Formula  Space group  Method  Bulk elastic modulus [GPa]
Sr4SnTe5  R-3m  ML-r2SCAN+rVV10  38.6